Surrogate-model predictions

Formula, Space group, System, Functional, Remark, Result
monoclinic HfO2, P21/c, "Sc on Hf's site next to interstitial vanadium (V, which isn't a vacancy)", estimated HSE06, -, "complex binding energy (neutral pair from neutral constituents, > 0 is attractive) 4.01 eV"
4H-SiC, -, defect pair of La replacing C and Sc replacing Si (LaC–ScSi), surrogate HSE06, -, "complex binding energy (La_{C}[+1] + Sc_{Si}[−1] -> (La_{C}–Sc_{Si})[0], > 0 is attractive) 1.48 eV"
tetragonal ZrO2, -, "migration of the I_{O}–V_{O} pair, +1 charge state", ML-r2SCAN, -, migration barrier 2.94 eV
wurtzite GaN, -, defect pair of C replacing Ga and a Cu interstitial defect (C_{Ga}–Cu_{i}), ML-predicted HSE06, shallow levels aren't counted, charge-state transition level (+3/+2) referenced to the VBM 0.22 eV
zincblende BN, -, defect pair of S replacing N and a Cu interstitial defect (S_{N}–Cu_{i}), ML-estimated HSE06, shallow levels aren't counted, charge-state transition level (+2/+1) under the CBM 2.05 eV
InGaZnO4, P2/m, "P on O's site next to a vacancy of In, an ordered alloy", estimated HSE06, shallow levels aren't counted, charge-state transition level (0/−2) referenced to the VBM 2.67 eV
hafnium zirconium oxide HfZrO4, No. 7, "defect pair of P replacing Hf and a Zr-site vacancy (PHf–VZr), alloy with ordered site occupancy", ML-predicted HSE06, -, "complex binding energy (P_{Hf}[+1] + V_{Zr}[−4] -> (P_{Hf}–V_{Zr})[−3], > 0 is attractive) 1.68 eV"